# A fitted model's guesses

According to ML-r2SCAN meta-GGA, langasite-type Ga3O14Si2Sr3Ta has a vibrational free energy at 50 K of 73.5 meV atom⁻¹. According to ML-r²SCAN+rVV10, S6Sb3Y (P21/m, no. 11) has a vibrational free energy at 50 K of 32.5 meV atom⁻¹. At the ML-r²SCAN+rVV10 level, Cd7STe6 (R3m, no. 160) shows a vibrational free energy at 50 K of 18.0 meV atom⁻¹. At the ML-r²SCAN+rVV10 level, Ag2S2Sr (P-3m1, no. 164) shows a vibrational free energy at 50 K of 23.7 meV atom⁻¹. According to ML-r²SCAN+rVV10, CsCoScSe3 (Cmcm) has a vibrational free energy at 50 K of 25.0 meV atom⁻¹. At the ML-r2SCAN meta-GGA level, O2SrZn (Pna21, no. 33) shows a vibrational free energy at 50 K of 49.8 meV atom⁻¹. At the ML-r²SCAN+U level, MnNa2O11U3 (R-3c, no. 167) shows a vibrational free energy at 50 K of 56.9 meV atom⁻¹. According to ML-r2SCAN meta-GGA, Ac2ClNaO6 (Fm-3m, no. 225) has a vibrational free energy at 50 K of 58.2 meV atom⁻¹.